Surrogate-model predictions

Formula, Theory, Remark, Result
tetragonal Rb2HgO2(001) on a cubic ruthenium monosilicide (100) substrate, ML-predicted r2SCAN+rVV10, -, work of separation per unit area 0.37 J/m²
cubic iridium(100) on an antifluorite beryllium carbide (111) substrate, ML-predicted r2SCAN+rVV10, this method failed a lab check: work of separation, work of separation per unit area 3.17 J/m²
perovskite gadolinium scandate (100) on a cubic copper tantalum selenide (110) substrate, ML-predicted r2SCAN+rVV10, -, work of separation per unit area 0.92 J/m²
L21 Co2FeAl(111) on a cubic potassium magnesium fluoride (100) substrate, ML-predicted r2SCAN+rVV10, this method failed a lab check: work of separation, work of separation per unit area 0.54 J/m²
monoclinic gallium(III) selenide (010) on a monoclinic Gd3BiO3(001) substrate, ML-predicted r2SCAN+rVV10, -, work of separation per unit area 0.86 J/m²
fcc lead(110) on a rhombohedral aluminum fluoride (01-12) substrate, ML-predicted r2SCAN+rVV10, this method failed a lab check: work of separation, work of separation per unit area 0.25 J/m²
Pm-3m TiRe(110) on I41md NbAs(103), ML-predicted r2SCAN+rVV10, -, work of separation per unit area 3.96 J/m²
cubic Ba3SnO(110) on a cubic rhodium silicide (110) substrate, ML-predicted r2SCAN+rVV10, -, work of separation per unit area 1.4 J/m²
Pm-3m NbO(100) on P6/mmm YB2(11-20), ML-predicted r2SCAN+rVV10, -, work of separation per unit area 3.07 J/m²
Fm-3m ScS(100) on Pm-3m TiRu(111), ML-predicted r2SCAN+rVV10, -, work of separation per unit area 2.79 J/m²
hexagonal chromium aluminum carbide (10-10) on a tetragonal zinc tin phosphide (101) substrate, ML-predicted r2SCAN+rVV10, this method failed a lab check: work of separation, work of separation per unit area 1.58 J/m²
P63/mmc Hf3Al3C5(0001) on Cmcm LaRh(001), ML-predicted r2SCAN+rVV10, -, work of separation per unit area 2.77 J/m²
molybdenum(110) on a hafnium nitride (110) substrate, ML-predicted r2SCAN+rVV10, "this method has passed no lab check, and failed one on pairs that react", interface separation energy 4.18 J/m²
cubic SrMg(100) on a palmierite-type barium orthovanadate (0001) substrate, ML-predicted r2SCAN+rVV10, this method failed a lab check: work of separation, work of separation per unit area 0.83 J/m²
cubic TmMg(100) on an anti-ThCr2Si2-type Gd2BiO2(001) substrate, ML-predicted r2SCAN+rVV10, -, work of separation per unit area 3.18 J/m²
P4/mmm TaRu(110) on Pnma Sr2Sn(101), ML-predicted r2SCAN+rVV10, this method failed a lab check: work of separation, work of separation per unit area 2.27 J/m²
Fm-3m Rh(100) on Pnma La2TiO5(001), ML-predicted r2SCAN+rVV10, this method failed a lab check: work of separation, work of separation per unit area 1.68 J/m²
cubic MgPd(110) on a tetragonal Zr3GeO8(001) substrate, ML-predicted r2SCAN+rVV10, this method failed a lab check: work of separation, work of separation per unit area 1.42 J/m²
tetragonal Y2BiO2(103) on a hexagonal BaAgP(0001) substrate, ML-predicted r2SCAN+rVV10, this method failed a lab check: work of separation, work of separation per unit area 0.51 J/m²
tetragonal yttrium disilicide (103) on a tetragonal titanium trialuminide (101) substrate, ML-predicted r2SCAN+rVV10, -, work of separation per unit area 2.69 J/m²
α2-Ti3Al(10-10) on a tetragonal molybdenum disilicide (001) substrate, ML-predicted r2SCAN+rVV10, -, work of separation per unit area 4.14 J/m²
orthorhombic Ag3PSe4(010) on a rhombohedral RbErS2(0001) substrate, ML-predicted r2SCAN+rVV10, -, work of separation per unit area 0.35 J/m²
orthorhombic dicobalt silicide (001) on a fcc platinum(100) substrate, ML-predicted r2SCAN+rVV10, -, work of separation per unit area 4.56 J/m²
Fm-3m ZrC(100) on I4/m Ta4N5(001), ML-predicted r2SCAN+rVV10, -, work of separation per unit area 2.53 J/m²
cubic HfRu(111) on an α-Al(110) substrate, ML-predicted r2SCAN+rVV10, -, work of separation per unit area 4.67 J/m²
cubic MgAu(100) on a tetragonal trinickel phosphide (110) substrate, ML-predicted r2SCAN+rVV10, -, work of separation per unit area 2.58 J/m²
cubic Laves phase PrPt2(110) on a tetragonal tetrapalladium sulfide (100) substrate, ML-predicted r2SCAN+rVV10, -, work of separation per unit area 3.27 J/m²
fcc gold(111) on a trigonal CaMg2As2(10-11) substrate, ML-predicted r2SCAN+rVV10, this method failed a lab check: work of separation, work of separation per unit area 1.22 J/m²
anti-ThCr2Si2-type Gd2BiO2(101) on a trigonal MgAl2C2(0001) substrate, ML-predicted r2SCAN+rVV10, this method failed a lab check: work of separation, work of separation per unit area 0.97 J/m²
cubic scandium trialuminide (111) on a cubic cobalt aluminide (110) substrate, ML-predicted r2SCAN+rVV10, -, work of separation per unit area 3.28 J/m²
I-43d Y2C3(110) on P6/mmm FeSn(10-10), ML-predicted r2SCAN+rVV10, -, work of separation per unit area 1.65 J/m²
R3m NiS(11-20) on P63/mmc Ti2GaN(10-10), ML-predicted r2SCAN+rVV10, -, work of separation per unit area 1.73 J/m²